# Learned estimates of DFT results for real and hypothetical materials (not first-principles results)

[ML-r2SCAN] Nb2Ta3W4 (space group C2/m): plasma frequency = 6.3 eV
[ML-r2SCAN] AlNaTe2 (space group C2), neutral vacant Na site (Va_Na), Na-rich limit: defect formation enthalpy ΔHf = 2.5 eV
[ML-HSE06 with spin–orbit coupling] junction between GaAs and In0.25Al0.6875Ga0.0625P grown on InP(001) (remark: this method failed a lab check): valence band step from In0.25Al0.6875Ga0.0625P to GaAs = 0.7 eV
[ML-r2SCAN] B4Bi2CuO10 (space group P63mc), (10-10) face, from the bulk band edges: VBM depth below vacuum = 6.2 eV
[ML-r2SCAN] melt-quenched amorphous Zr25.4Sr11.9O62.7 (remark: a learned potential made the glass): zero-frequency dielectric constant = 19
[ML-r2SCAN] NiSc6Se2 (space group P-62m): modulus of rigidity = 42 GPa
[ML-r2SCAN] AsCuZr4 (space group P4/mcc), (100) face: WF = 3.7 eV
[ML-HSE06] Y2Pt3GeRh4 (space group P-4m2): predicted Eg = 0.0 eV